Estimates for ideal, clean interfaces

Compound  Theory  Remark  W_sep [J/m²]
SrAg5 (0001) [P6/mmm]/TaS2 (0001) [P63/mmc] stack  surrogate r²SCAN+rVV10  -  1.83
PtCoO2 (01-12) [R-3m]/Be (0001) [P63/mmc] stack  surrogate r²SCAN+rVV10  -  2.79
WC-terminated W2C (110) with a Pt (111) overlayer  surrogate r²SCAN+rVV10  this method has passed no lab check, and failed one on pairs that react  4.62
TmIn3 (110) [Pm-3m]/Mg (0001) [P63/mmc] stack  surrogate r²SCAN+rVV10  -  1.39